ML estimates for known or invented materials (not calculations).

At the ML-r2SCAN+rVV10 and r2SCAN level, orthorhombic RaCaMgSbAs (#36) shows a max. thickness-mode k² of 1.3 %.
At the ML-r2SCAN meta-GGA level, Zn2ScPN4 (I-4) shows a max. thickness-mode k² of 1.3 %.
According to ML-r2SCAN meta-GGA, cubic Y2ErP3Se3 (#198) has a max. thickness-mode k² of 0.3 %.
At the ML-r2SCAN and HSE06 level, hexagonal La3FeBiS7 (lanthanum iron bismuth sulfide) (#173) shows a max. thickness-mode k² of 14.3 %.
At the ML-r2SCAN meta-GGA level, SrAl2O4 (C2) shows a max. thickness-mode k² of 7.9 %.
According to ML-r2SCAN meta-GGA, orthorhombic Dy2Mo3O12 (dysprosium molybdenum oxide) (#32) has a max. thickness-mode k² of 0.4 %.
According to ML-r2SCAN meta-GGA, monoclinic GaP3O9 (#9) has a max. thickness-mode k² of 0.9 %.
At the ML-r2SCAN+rVV10 and r2SCAN level, SeF2 (P63mc) shows a max. thickness-mode k² of 11.8 %.
At the ML-r2SCAN meta-GGA level, orthorhombic LaYGa2O6 (lanthanum yttrium gallium oxide) (#26) shows a max. thickness-mode k² of 0.1 %.
According to ML-r2SCAN+rVV10 and r2SCAN, orthorhombic HgH2SeBr2 (#36) has a max. thickness-mode k² of 1.6 %.
At the ML-r2SCAN meta-GGA level, Cs5Na2Li3Mo5O20 (C2) shows a max. thickness-mode k² of 0.5 %.